# A fitted model's guesses

When the point defect Zn_{In} in monoclinic AgHg2InS4 (silver mercury indium sulfide) (Cm, monoclinic) is calculated with an ML model of the study of a defect (r²SCAN+rVV10, against HSE06's band edges) (remark: further charges may be stable), the energy of formation of the defect with the Fermi energy at the gap centre, in the growth limit that favours it is 0.46 eV. When the point defect Cl_{O} in monoclinic Sc2Se3O10 (P21/c, monoclinic) is calculated with ML-hybrid DFT (HSE06) (remark: further charges may be stable), the E(1+/0) - E_VBM is 2.71 eV. When amorphous Ni67Sc33 oxide is calculated with ML-r²SCAN with HSE06's shift (remark: a learned potential made the glass; this method failed a lab check), the estimated Tauc gap is 4.37 eV. We ran ML-DFT (r2SCAN) on cubic Mn3RhSi (manganese rhodium silicide) (P213, cubic) and found that its ωp is 1.72 eV. We ran ML-r²SCAN+rVV10 on the (111) facet of triclinic K2Sr5F12 (potassium strontium fluoride) (P1, triclinic) and found that its specific surface energy is 0.50 J m⁻². When cubic intermetallic BaCuBe12 (Fm-3c, cubic) is calculated with ML-DFT (r2SCAN), the ωp is 3.64 eV. We ran ML-DFT (r2SCAN) on the (110) facet of cubic DyMgSbAg (F-43m, cubic) and found that its specific surface energy is 0.66 J m⁻². When monoclinic ZrVNi2S7 (zirconium vanadium nickel sulfide) (C2, monoclinic) (calculated at 300 K) is calculated with ML-r²SCAN+U, the κ_lat without phonon-isotope scattering is 2.74 W/(m K). We ran ML-r²SCAN on a learned potential's paths on oxygen vacancy hopping in hexagonal CaGa12O19 (calcium gallium oxide) (P63/mmc, hexagonal) (ion charge: -2, path: the easiest) and found that its migration energy barrier is 1.10 eV. When hexagonal Pt2Si3 (platinum silicide) (P63/mmc, hexagonal) is calculated with ML-DFT (r2SCAN), the ωp is 5.99 eV. We ran ML-r²SCAN with HSE06 band edges on V3Pd on 3C-SiC(001) (remark: this method failed a lab check) and found that its n-type SBH is 0.34 eV. We ran ML-r²SCAN with HSE06 band edges on the point defect F_{i} in orthorhombic GeBrF (Pna21, orthorhombic) (remark: further charges may be stable) and found that its E(0/1-) - E_VBM is 1.09 eV. When amorphous Bi23S55Te22 is calculated with ML-r²SCAN+rVV10 (remark: a learned potential made the glass), the Young's modulus E is 20.3 GPa. When the point defect P_{i} in tetragonal ordered Al0.5Ga0.5CuGe2P4 (I-4, tetragonal) is calculated with ML-hybrid DFT (HSE06) (remark: further charges may be stable), the E(1+/0) - E_VBM is 0.60 eV. When the (112) facet of tetragonal ordered Fe2CoSn0.5Si0.5 (P-4m2, tetragonal) is calculated with ML-DFT (r2SCAN), the WF is 4.61 eV. We ran ML-r²SCAN with HSE06's shift on amorphous Bi0.53Si0.47O1.735 (remark: a learned potential made the glass; this method failed a lab check) and found that its estimated Tauc gap is 4.00 eV.